Estimated by a model fitted to DFT

According to surrogate r2SCAN+rVV10, TaON (100) [P21/c] on top of CaMoO4 (001) [I41/a] has an interfacial work of separation of 1.96 J m⁻².
At the surrogate r2SCAN+rVV10 level, ZnGa2Te4 (100) [I-4] on top of PbZrO3 (001) [Pbam] shows an interfacial work of separation of 0.38 J m⁻².